Surrogate-model predictions

| Compound | Method | Remark | Work of separation [J/m²] |
|---|---|---|---|
| Na(110)/ZrN(001) interface | ML-estimated r2SCAN+rVV10 | this method has passed no lab check, and failed one on pairs that react | 0.7 |
| Pt6Si5(001)/CsF(110) | ML-estimated r2SCAN+rVV10 | this method failed a lab check: work of separation | 0.7 |
| Cd(0001)/OsB2(210) interface | ML-estimated r2SCAN+rVV10 | this method has passed no lab check, and failed one on pairs that react | 1.9 |
| Sr2B2O5(001)/La2Zr2O7(110) | ML-estimated r2SCAN+rVV10 | - | 1.2 |
| TiO2(101) [I4_1/amd]/GaSe(0001) [P6_3/mmc] | ML-estimated r2SCAN+rVV10 | - | 0.3 |
| La(111) on Al2O3(0001) (corundum structure) | ML-estimated r2SCAN+rVV10 | this method failed a lab check: a work of adhesion's change between two substrates | 1.9 |
| LaB6(111)/Ba3Nb2O8(0001) | ML-estimated r2SCAN+rVV10 | this method failed a lab check: work of separation | 0.9 |
| SnTe(110)/KAgO(101) | ML-estimated r2SCAN+rVV10 | - | 0.5 |